Estimates, from a fitted model

# ML-estimated energy gap [electronvolts]; ML-estimated melting point [kelvins]; ML-estimated room-temperature thermal conductivity [W/(m K)]; ML-estimated energy of formation [eV/atom]; ML-estimated high-frequency dielectric constant
Cs0.94Rb0.06GaO2 4.87 1587 2.49 -2.12 3.09
Sr10Ge16(B2O17)3 5.27 1586 1.98 -2.54 2.96
Zr0.22SnGe0.78Se3 1.28 945 0.67 -0.53 10.4
Sr3SiNiCl2O5 3.72 1691 1.99 -2.86 3.08
In2GeSiS6 2.40 1080 1.09 -0.68 6.5
AgBi0.85Y0.15O2 2.35 1164 0.80 -1.09 6.0
BaNa0.16Li1.84GeSe4 2.50 1212 1.31 -1.31 5.2
Sb2.75Al0.25IO4 2.69 961 1.22 -1.41 5.2
Cu2Sn0.54Si0.46S3 1.46 1154 1.60 -0.49 7.9
Au2Ag2Bi2S3Cl8 1.85 612 0.384 -0.58 5.7
Rb3MoO4F 4.60 1056 0.98 -2.33 2.62
P1 BaAl1.85Ga0.15SiS6 3.94 1387 1.06 -1.48 4.74
GaAs0.74P0.26 1.73 1429 14.0 -0.45 10.3
LiCdN 1.02 1249 9.2 -0.21 7.4
TlAlS3 2.34 924 0.92 -0.80 5.4
Cd3Al10Te6Se12 2.83 1361 1.35 -0.88 5.7